Surrogate-model predictions

ZB GaAs, Sr(Ga)-Nb(Ga) associate | ML-estimated hybrid DFT (HSE06) (remark: shallow levels aren't counted) | transition level above valence band (0/-1) 1.02 eV
beta-Ga2O3 in C2/m, C on O's site next to Fe on Ga's site | estimated hybrid DFT (HSE06) | binding energy (positive if they attract) (C_O(+4) + Fe_Ga(0) → C_O–Fe_Ga(+4)) -0.02 eV
zincblende SiC, Cu(i)-Sn(C) associate | ML-estimated hybrid DFT (HSE06) (remark: shallow levels aren't counted) | transition level above valence band (+2/+1) 0.28 eV
monoclinic HfO2 in P21/c, As on O's site next to Si on Hf's site | estimated hybrid DFT (HSE06) | binding energy (positive if they attract) (As_O(+5) + Si_Hf(0) → As_O–Si_Hf(+5)) 3.03 eV